Within ML-r²SCAN and HSE06, Lu2Cu2O5 (Pna21, #33) is found to have a largest shear piezoelectric modulus d of 0.8 pC/N.
PbMnTi2O6 (P42mc, #105) was studied in ML-r²SCAN+U and HSE06, where its largest shear piezoelectric modulus d equals 42 pC/N.
Cd5In2Te8 (I-4m2) was studied in ML-r²SCAN+rVV10 and r²SCAN, where its largest shear piezoelectric modulus d equals 5 pC/N.
strontium aluminum fluoride (P21, #4) was studied in ML-r2SCAN, where its largest shear piezoelectric modulus d equals 20 pC/N.
Within ML-r2SCAN, Cu3PSe3Te (Cm, #8) is found to have a largest shear piezoelectric modulus d of 3.3 pC/N.
Ag2MgSiSe4 (I-42m, #121) was studied in ML-r²SCAN+rVV10 and r²SCAN, where its largest shear piezoelectric modulus d equals 14 pC/N.
Within ML-r2SCAN, MnHfO4 (I41md) is found to have a largest shear piezoelectric modulus d of 1.4 pC/N.
Within ML-r2SCAN, CdAl4Sb4Se (R3m, #160) is found to have a largest shear piezoelectric modulus d of 1.6 pC/N.
Within ML-r²SCAN and PBEsol+U, ordered LaCuSe1.5S0.5 (P21, #4) is found to have a largest shear piezoelectric modulus d of 8 pC/N.
Within ML-r2SCAN, ordered CaSn0.5Ge0.5N2 (Pmn21, #31) is found to have a largest shear piezoelectric modulus d of 31 pC/N.
Cr3SnP5WO22 (Pc, #7) was studied in ML-r²SCAN+U and HSE06, where its largest shear piezoelectric modulus d equals 3.1 pC/N.
AuV3O8 (Cm) was studied in ML-PBEsol+U, where its largest shear piezoelectric modulus d equals 39 pC/N.